Q: What does ML-r²SCAN+U+rVV10 give for Ca₃Cu₂Ag₃W₆O₁₉ (space group C2/c)?
A: The bulk modulus K is 142 GPa.

Q: What does ML-r²SCAN+rVV10 give for Ba₂Y₃Ag₄BiB₂Se₁₀ (space group R3m)?
A: The bulk modulus K is 52 GPa.